Estimates for ideal, clean interfaces

We ran ML-r²SCAN+rVV10 on BaTe$_3$(101) covered by CdAs$_2$(100) and found that its W$_{sep}$ is 0.85 J m⁻².
When HgPo(110) covered by Nb$_2$GaC(10$\bar{1}$0) is calculated with ML-r²SCAN+rVV10, the W$_{sep}$ is 1.82 J m⁻².
We ran ML-r²SCAN+rVV10 on MoSe$_2$(0001) covered by hexagonal CdSe(0001)A and found that its W$_{sep}$ is 0.26 J m⁻².
When Fm-3m SrSe(100) on P3121 Te(10-10) is calculated with ML-r²SCAN+rVV10, the W$_{sep}$ is 0.35 J m⁻².
We ran ML-r²SCAN+rVV10 on ZnSe$_2$(100) covered by Cs(100) (remark: this method failed a lab check: work of separation) and found that its W$_{sep}$ is 0.93 J m⁻².
We ran ML-r²SCAN+rVV10 on NiTiO$_3$(0001) covered by GaSe(0001) [P6$_3$/mmc] and found that its W$_{sep}$ is 0.52 J m⁻².
We ran ML-r²SCAN+rVV10 on Fm-3m Ir(100) on Pbam Y4C5(010) and found that its W$_{sep}$ is 4.47 J m⁻².
We ran ML-r²SCAN+rVV10 on CaWO$_4$(001) covered by AgAlS$_2$(101) and found that its W$_{sep}$ is 0.57 J m⁻².
When hexagonal La(0001) covered by Hf$_5$Ge$_3$(10$\bar{1}$0) is calculated with ML-r²SCAN+rVV10, the W$_{sep}$ is 2.63 J m⁻².
We ran ML-r²SCAN+rVV10 on YH$_2$(110) covered by YPt$_2$(110) and found that its W$_{sep}$ is 2.73 J m⁻².
When Al(110) covered by Na(100) is calculated with ML-r²SCAN+rVV10, the W$_{sep}$ is 1.01 J m⁻².
We ran ML-r²SCAN+rVV10 on P63/mmc La(0001) on Pnma HfSi(001) and found that its W$_{sep}$ is 2.48 J m⁻².